Machine-learning estimates, not calculations

4H-SiC (P63mc), Pt on C's site next to vanadium (V, which isn't a vacancy) on Si's site
functional: estimated DFT-HSE06
binding energy E_b (neutral defects, > 0 is attractive): 1.59 eV